These calculated values have been blurred a little, so none is exact.

Method: approximate HSE06 hybrid DFT; property: binding energy (positive if they attract) (Si_Hf(-1) + Y_Hf(-1) → Si_Hf–Y_Hf(-2)); structure: a defect pair of Hf-site Y and Hf-site Si in monoclinic hafnium oxide (remark: some electrons of Si_Hf–Y_Hf(-2) may be the host's own); value: about 0.17 eV.
With the approximate HSE06 hybrid DFT functional, the binding energy (positive if they attract) (Mg_Ti(-2) + v_O(+2) → Mg_Ti–v_O(0)) for a defect pair of a vacant O site and Ti-site Mg in tetragonal strontium titanate (remark: sensitive to the host's soft mode; the perfect host can distort, which the reference lacks) works out to 0.4 eV.
For the hole barrier for the interface between ErGa2 and gallium nitride (000-1) (remark: this method failed its lab check; 4f levels left out), the approximate r²SCAN with HSE06 band edges value is 1.72 eV.
The work of separation that approximate r²SCAN+rVV10 assigns to tetragonal yttrium disilicide (103)/monoclinic ScAl3N4(010) [wurtzite (11-20)] (remark: this method failed a lab check: work of separation) is about 1.92 J/m².
Approximate HSE06 hybrid DFT predicts the top of the highest hop in which the guest moves for migration of the As_{Si}–Va_{Si} pair in silicon carbide (SiC) (P6_3mc, No. 186, 4H, -2 charge state, unpaired electrons: 1) to be 3.0 eV.
Entry for a defect pair of Hf-site Ti and Hf-site Ga in HZO (HfZrO4) (Pc, No. 7, an ordered alloy) (remark: some electrons of Ga_Hf–Ti_Hf(-4) may be the host's own; the host may rearrange around Ga_Hf–Ti_Hf(-4)): approximate PBE0 transition level above valence band (-3/-4) = about 6.0 eV.
The approximate r2SCAN meta-GGA solute-vacancy binding energy (positive if they attract) for migration of the Ge_{Rh}–Va_{Rh} pair in rhodium (Rh) (Fm-3m, No. 225, fcc) is about 0.2 eV.
Our approximate r2SCAN meta-GGA estimate of the transition level above valence band (-1/-2) for C on S's site next to a vacancy of S in 2H-MoS2 (P63/mmc) is 1.01 eV.
For a defect pair of H at an interstitial site and Zn-site Al in wurtzite zinc oxide, the approximate HSE06 hybrid DFT binding energy (positive if they attract) (between neutral defects) is -0.4 eV.
The table lists the approximate r²SCAN (VASP, on a learned potential's structure, cutoff ev: 450, mesh ang: 32, semicore: True) segregation energy per defect for a (10-14) Ru GB with S solute occupying the substitutional site with more free volume as -1.6 eV.
For interfacial N-site Se in the In0.25Ga0.75N/GaN(0001) heterostructure (2.85×10¹⁴ per cm²), the approximate r2SCAN meta-GGA segregation energy (from the interior of GaN) is -0.5 eV.
With the approximate HSE06 hybrid DFT functional, the binding energy (positive if they attract) (between neutral defects) for a defect pair of H at an interstitial site and antisite N on the O sublattice in sinoite (disilicon dinitride oxide) works out to 5.00 eV.
